Estimates, from a fitted model

For each compound: ML-estimated highest zone-centre phonon frequency [cm-1]; ML-estimated modulus of compression [GPa]
dihydrogen selenide 3077 7.9
BiAlTe₃ 317 29.7
ordered La₃Ca₀.₅Sr₁.₅NbO₉ 729 113
Ti₂Sb₄Br₂O₉ 777 44.2
Hg₁.₈₁₂H₂.₆₁₈Br₀.₀₅I₀.₉₅ 1540 12.4
La₄S₅O 374 76
Dy₀.₀₃Y₀.₉₇Bi 147 58
MnSO₂ 857 68
Sn₂Al₃Tm₂ 294 75
ScTlO3 619 168
HPdPb₂BrO₃ 1797 43.4
ScFeBa₂O₅ 724 107
monosilane 2453 3.52
GaSb₀.₄In₀.₆Cl₆ 407 11.5
SrMn0.7Al0.3O3 733 137
Cd₀.₈₅Hg₀.₁₅Cl₂ 256 23.1